ML estimates (not first-principles results)

Compound  Symmetry  System  Method  Remark  Result
orthorhombic Mg₂S₄Si  Pnma, no. 62  V_S  ML-r2SCAN with HSE06 band edges  further charges may be stable  (+/0) level relative to the valence band maximum 1.66 eV
In0.3125Ga0.6875P/In0.6875Al0.3125As on GaP(001)  -  -  ML-HSE06 with spin–orbit coupling  this method failed a lab check  conduction-band edge of In₀.₆₈₇₅Al₀.₃₁₂₅As above that of In₀.₃₁₂₅Ga₀.₆₈₇₅P -0.51 eV
two-layer ZrNbS₄  -  -  ML-r2SCAN+rVV10  this method failed a lab check  work of separation 0.328 J/m^2
orthorhombic MnS₄Sn₂  Cmmm, no. 65  (021) surface  ML-RPBE  -  RPBE adsorption energy of C 4.07 eV